Rough figures, taken from calculations and perturbed at random.

Applied to the Y_Zr–Nb_Zr center in baddeleyite (ZrO2), approximate DFT-HSE06 gives the E_bind (positive if bound) for neutral defects as 3.3 eV.
Turning to WSTe on PtSSe, the approximate r2SCAN+rVV10 with HSE06 band edges conduction band offset Ec(top layer) − Ec(bottom layer) amounts to 1.09 eV.
The value we adopt for the approximate r2SCAN+rVV10 work of separation W_sep of orthorhombic platinum monogermanide (011) on orthorhombic red lead (110) (remark: this method failed a lab check: work of separation) is about 0.98 J/m^2.
System: tin substituted for germanium or silicon at the interface of Ge grown on Si(110) (1.59 x 10^14 cm^-2); functional: approximate DFT-r2SCAN; E(Si site, 1st atomic layer of Si) − E(main interface site): 0.0 eV.
According to approximate DFT-r2SCAN, the energy change on moving the impurity from bulk silicon to the interface for thallium occupying Ge or Si lattice sites at the interface of Si0.5Ge0.5 on (111)-oriented silicon (1.95 x 10^14 cm^-2) (remark: the alloy is an ordered stand-in) equals about -0.2 eV.
Method: approximate DFT-r2SCAN; property: energy of partitioning from GaAs into AlAs; structure: O in place of As at the interface of AlAs on GaAs(001) (1.56×10¹⁴ per cm²) (remark: a nearly equal site gives another shift); value: -0.9 eV.
